Rough figures, taken from calculations and perturbed at random.

With exchange and correlation described by approximate r2SCAN, the vacancy formation energy for V_W-mediated Ni_W diffusion in bcc W is 4.05 eV.
As for V_Ag-mediated Re_Ag diffusion in fcc Ag (remark: The lowest form has the vacancy as far from the guest as the definition allows, so they may repel, and be kept together only by the definition), the vacancy formation energy with approximate r2SCAN comes out at 0.80 eV.
Here the vacancy formation energy for V_Ta-mediated Au_Ta diffusion in bcc Ta is given by approximate r2SCAN as about 3.17 eV.
When V_Ni-mediated Pd_Ni diffusion in fcc Ni is treated with approximate r2SCAN, the vacancy formation energy is 1.52 eV.
Question: For V_Al-mediated Pt_Al diffusion in fcc Al, what is the vacancy formation energy in approximate r2SCAN? Answer: about 0.55 eV.
With approximate r2SCAN, the vacancy formation energy for V_Ni-mediated Ru_Ni diffusion in fcc Ni is about 1.3 eV.
The table lists the approximate r2SCAN vacancy formation energy for V_Nb-mediated Cu_Nb diffusion in bcc Nb as 2.78 eV.
Next is V_Ag-mediated Cu_Ag diffusion in fcc Ag, where approximate r2SCAN puts the vacancy formation energy at about 0.5 eV.
For the vacancy formation energy for Ag migration by the vacancy mechanism in Nb (Im-3m, bcc, on Nb's site, paired with a vacancy of Nb), the approximate r2SCAN value is 3.1 eV.
The approximate r2SCAN data give the vacancy formation energy for V_Ag-mediated Mn_Ag diffusion in fcc Ag as about 1.08 eV.
What does approximate r2SCAN give for the vacancy formation energy of Mg migration by the vacancy mechanism in Cu (Fm-3m, fcc, on Cu's site, paired with a vacancy of Cu)? about 1.2 eV.
Our approximate r2SCAN estimate of the vacancy formation energy for V_Ru-mediated Mg_Ru diffusion in hcp Ru is about 3.33 eV.
Approximate r2SCAN vacancy formation energy for Zr migration by the vacancy mechanism in Ti (P63/mmc, hcp, on Ti's site, paired with a vacancy of Ti): about 2.35 eV.
What does approximate r2SCAN give for the vacancy formation energy of Ge migration by the vacancy mechanism in Ta (Im-3m, bcc, on Ta's site, paired with a vacancy of Ta)? about 2.76 eV.
